Estimated by a model fitted to DFT

ML-estimated DFT-HSE06 gives C on Ga's site next to F on N's site in wurtzite GaN [P63mc] an E_b for E_F = E_v + E_g/2 (energy released on pairing) of 0.68 eV.
estimated DFT-HSE06 predicts that the (Cu_In–Ca_In) defect complex in zincblende indium monophosphide has an E_b for n-type limit, E_F = E_c (energy released on pairing) of -0.52 eV.
ML-DFT-HSE06 gives the (N_i–Zn_Si) defect complex in 3C-carborundum an E_b for n-type limit, E_F = E_c (energy released on pairing) of 0.16 eV.
estimated DFT-HSE06 gives the (V_Si–Ca_Si) defect complex in alpha-quartz silicon(IV) oxide an E_b for Ca_Si²⁺ + V_Si⁰ ⇌ (Ca_Si-V_Si)²⁺ (energy released on pairing) of 4.36 eV.
ML-predicted DFT-HSE06 predicts that Sc on Zr's site next to interstitial Cr in monoclinic ZrO2 [P21/c] has an E_b for Sc_Zr⁻ + Cr_i²⁺ ⇌ (Sc_Zr-Cr_i)⁺ (energy released on pairing) of 0.78 eV.
surrogate DFT-HSE06 gives the (Li_i–Mg_Al) defect complex in alpha-aluminum(III) oxide [R-3c, rhombohedral] an E_b for n-type limit, E_F = E_c (energy released on pairing) of -0.08 eV.
estimated DFT-HSE06 gives Cl on N's site next to a vacancy of N in wurtzite AlN [P63mc] an E_b for Cl_N⁺ + V_N⁰ ⇌ (Cl_N-V_N)⁺ (energy released on pairing) of 1.82 eV.
surrogate DFT-HSE06 gives the (W_Hf–Ti_Hf) defect complex in baddeleyite-type hafnium(IV) oxide an E_b for neutral defects (energy released on pairing) of 0.12 eV.
ML-DFT-HSE06 predicts that P on W's site next to interstitial N in 2H-WSe2 [P63/mmc] has an E_b for E_F = E_v + E_g/2 (energy released on pairing) of 1.17 eV.
ML-DFT-HSE06 predicts that interstitial C next to interstitial Ni in diamond cubic Si [Fd-3m] has an E_b for p-type limit, E_F = E_v (energy released on pairing) of 0.73 eV.
ML-estimated DFT-HSE06 predicts that Li on Si's site next to Mg on Si's site in β-Si3N4 [P63/m] has an E_b for Li_Si⁰ + Mg_Si⁻ ⇌ (Li_Si-Mg_Si)⁻ (energy released on pairing) of 1.21 eV.
ML-estimated DFT-HSE06 gives the (Ga_In–Cl_As) defect complex in CuAu-I ordered InGaAs2 (alloy with ordered site occupancy) an E_b for n-type limit, E_F = E_c (energy released on pairing) of 0.4 eV.
ML-estimated DFT-HSE06 predicts that Cl on O's site next to Sn on Hf's site in HfSiO4 [I41/amd] has an E_b for neutral defects (energy released on pairing) of 1.84 eV.
surrogate DFT-HSE06 predicts that In on Ga's site next to interstitial Co in β-Ga2O3 [C2/m] has an E_b for n-type limit, E_F = E_c (energy released on pairing) of -0.01 eV.
ML-DFT-HSE06 gives Be on Ga's site next to interstitial F in InGaZnO4 [P2/m] (an ordered alloy) an E_b for neutral defects (energy released on pairing) of 1.14 eV.
ML-DFT-HSE06 gives W on B's site next to interstitial Co in cubic BAs [F-43m] an E_b for W_B⁰ + Co_i⁰ + e⁻ ⇌ (W_B-Co_i)⁻ (energy released on pairing) of 0.84 eV.
surrogate DFT-HSE06 predicts that the (H_i–Sb_Ga) defect complex in zincblende gallium monoarsenide [F-43m, cubic] has an E_b for Sb_Ga²⁺ + H_i⁺ ⇌ (Sb_Ga-H_i)³⁺ (energy released on pairing) of -0.64 eV.
surrogate DFT-HSE06 predicts that the (Sr_Mo–Se_S) defect complex in 2H-moly disulfide has an E_b for Se_S⁰ + Sr_Mo²⁻ ⇌ (Se_S-Sr_Mo)²⁻ (energy released on pairing) of -0.08 eV.
ML-predicted DFT-HSE06 gives the (K_In–As_In) defect complex in bixbyite diindium trioxide an E_b for As_In²⁺ + K_In⁻ ⇌ (As_In-K_In)⁺ (energy released on pairing) of 1.59 eV.
ML-predicted DFT-HSE06 gives a manganese atom occupying a cerium lattice site neighboring a carbon atom occupying a cerium lattice site in ceria (CeO2) an E_b for C_Ce⁰ + Mn_Ce²⁻ ⇌ (C_Ce-Mn_Ce)²⁻ (energy released on pairing) of 0.83 eV.
ML-DFT-HSE06 predicts that the (O_S–Na_W) defect complex in tungstenite (tungsten(IV) sulfide) [P63/mmc, hexagonal] has an E_b for neutral defects (energy released on pairing) of 1.15 eV.
ML-estimated DFT-HSE06 predicts that the (Ni_Cu–F_O) defect complex in cuprite red copper oxide has an E_b for neutral defects (energy released on pairing) of 0.58 eV.
surrogate DFT-HSE06 gives the (Cl_O–Be_La) defect complex in hexagonal lanthanum sesquioxide an E_b for Be_La⁺ + Cl_O⁺ ⇌ (Be_La-Cl_O)²⁺ (energy released on pairing) of 1.4 eV.
estimated DFT-HSE06 predicts that the (Sr_Zn–C_O) defect complex in wurtzite zinc monoxide [P63mc, hexagonal] has an E_b for C_O²⁺ + Sr_Zn⁰ ⇌ (C_O-Sr_Zn)²⁺ (energy released on pairing) of 0.58 eV.